Machine-learning estimates, not calculations

We ran ML-r2SCAN+rVV10 on Fm-3m Li2S(110) on P4/nmm Bi2OS2(001) and found that its work of interfacial separation is 0.6 J m-2.
When Ni(001) on KBr(110) (rock salt structure) is calculated with ML-r2SCAN+rVV10 (remark: this method failed a lab check: a work of adhesion's change between two substrates), the work of separation (WoS) is 0.6 J m-2.
We ran ML-r2SCAN+rVV10 on Au (111) (Fm-3m)/SrY2O4 (001) (Pnma) (remark: this method failed a lab check: work of separation) and found that its work of interfacial separation is 1 J m-2.
We ran ML-r2SCAN+rVV10 on Cd (0001) (P63/mmc)/Sb2Te3 (0001) (R-3m) (remark: this method failed a lab check: work of separation) and found that its work of interfacial separation is 0.4 J m-2.
When SrMg2N2 (0001) (P-3m1)/BeP2 (11-1) (C2/c) is calculated with ML-r2SCAN+rVV10, the work of interfacial separation is 1.3 J m-2.
We ran ML-r2SCAN+rVV10 on Ba2HfS4 (001) (I4/mmm)/Cs2SnCl6 (110) (Fm-3m) and found that its work of interfacial separation is 0.2 J m-2.
When R-3m TlSbTe2(10-14) on Pa-3 MgSe2(100) is calculated with ML-r2SCAN+rVV10, the work of interfacial separation is 0.7 J m-2.
We ran ML-r2SCAN+rVV10 on C2/m TaSb2(20-1) on P-3m1 Nd2O3(01-11) (remark: this method failed a lab check: work of separation) and found that its work of interfacial separation is 1.1 J m-2.
When MnIr (101) (P4/mmm)/Mo (100) (Im-3m) is calculated with ML-r2SCAN+rVV10, the work of interfacial separation is 4.5 J m-2.
We ran ML-r2SCAN+rVV10 on WSi2 (110) (I4/mmm)/Nb5B6 (010) (Cmmm) and found that its work of interfacial separation is 4.7 J m-2.
We ran ML-r2SCAN+rVV10 on ZrMo2 (110) (Fd-3m)/TiSe2 (0001) (P-3m1) and found that its work of interfacial separation is 2.4 J m-2.
When Pd3Sn (111) (Pm-3m)/MgBe2N2 (0001) (P-3m1) is calculated with ML-r2SCAN+rVV10 (remark: this method failed a lab check: work of separation), the work of interfacial separation is 1.6 J m-2.